Estimates, from a fitted model

Columns: ML-estimated volume per atom [Å³]; ML-estimated thermal conductivity [W/(cm K)]
Sr4Tb2Ho2Al6O19 11.46 0.0281
AgH6N2Cl 11.02 0.0106
Ca2GaPFeO3 13.74 0.0319
LuSb4As3 25.2 0.081
Ta6Tl2LuCl18 23.9 0.0147
InSn2B5 13.42 0.274
CeAg3Cu4S6 [P21/c] 18.60 0.0055
H4PbI2O2 18.69 0.0093
SrRe2O8 16.29 0.0196
K2CsBiH6 21.2 0.0116
HfPb3F10 14.64 0.0066
Ag5P(Se2Cl)2 23.2 0.00212
CaGe3Te4O12 15.70 0.0177
Na2Cu2As2O7Br2 15.85 0.0243
CaNH3O4 [P21/c] 10.39 0.0185
HfBiNi4 [F-43m] 14.19 0.086
Ce6Sb9Te4S10O20F65 16.94 0.0083
Ta2CrH4O8 9.65 0.0188
CuH3Pt5BrN2O2 [Pmc21] 13.31 0.0300
LiCa3ReO6 12.02 0.0270
Mn0.03Re0.97B2 9.02 0.75
Zn10.8Co0.2Ru2 14.57 0.145
SrCa4Cu2N4 18.34 0.0289
NaCoP4O12 12.46 0.0239
La2Pt2O7 13.21 0.053
Ca2V3HO9 [P21/m] 11.77 0.0208
K9Sc3Si12O32F2 14.34 0.0192
Ba2NiCrAsO3 17.42 0.0218
Ag3NbS4 25.1 0.0110
VCrH6O6 8.04 0.0264
La2Mo2Se2O5 16.08 0.0349
Ba4FeSe8 30.5 0.0073